Estimates, from a fitted model

Columns: ML-estimated formation enthalpy [eV atom⁻¹]; ML-estimated Vickers hardness H_V [gigapascals]; ML-estimated highest Γ-point phonon frequency [cm-1]
vanadium nitride VN2 | -0.56 20.4 850
copper iodide CuI2 | -0.23 0.79 180
As2CuO6 | -1.29 7.8 830
Tl2CoGeS4 | -0.49 1.37 420
Sc5Pb4 intermetallic (Pnma) | -0.57 2.44 230
manganese copper oxide MnCu2O4 | -1.24 7.0 680
CuH3NO5 | -0.64 1.08 3600
WSiO4 | -2.48 17.0 1000
GaTa | -0.29 7.5 270
Si2Ni4PdSe10 | -0.45 3.23 440
rubidium chromium fluoride Rb3CrF6 | -3.07 2.12 520
rubidium mercury bromide Rb4HgBr6 | -1.64 0.344 160
SiW3 (Pm-3n) | -0.13 16.2 350
YbMn4Ga8 intermetallic | -0.29 5.4 280
POF3 | -2.68 2.11 1300
dysprosium tin carbide Dy2SnC | -0.73 2.96 470
SrBi intermetallic (Fm-3m) | -0.95 1.09 110
CeBrO | -3.29 3.41 410
platinum tungsten carbide PtWC2 | 0.03 13.9 860
Sr4OF6 | -4.00 2.44 400
Ti2In3 intermetallic | -0.26 3.11 240
iron chromium oxide Fe2Cr3O12 | -1.64 5.0 980
In2SbBr6Cl3 | -0.98 0.63 290
titanium antimonide Ti4Sb | -0.40 5.3 310
SeBr2 | -0.21 0.57 270
Li3BSb2 | -0.34 2.99 760
Hf(SO4)2 | -2.14 5.0 1300
zirconium yttrium oxide Zr0.86Y0.14O1.91 | -3.79 15.3 760
TeAs2 | -0.06 1.44 220
PtP | -0.57 8.5 450
Cs2NaLuF6 | -3.61 1.60 470
samarium hafnium sulfide Sm2Hf2S7 | -2.08 4.06 380